{"formula": "LaWPd2Ga2", "sg": "#139", "xc": "ML-r2SCAN meta-GGA", "shear modulus [GPa]": 43.1}
{"formula": "CoRhF6", "sg": "#2", "xc": "ML-HSE06 hybrid DFT", "predicted band gap [eV]": 1.32}
{"formula": "Be contact to c-BN(110)", "xc": "ML-r²SCAN with HSE06 band edges", "remark": "this method failed a lab check", "electron barrier [eV]": 2.89}
{"formula": "TiAl(101)/Ti-terminated TiB2(0001) (aluminium diboride type)", "xc": "ML-r²SCAN+rVV10", "remark": "this method failed a lab check", "work of separation [J/m²]": 4.39}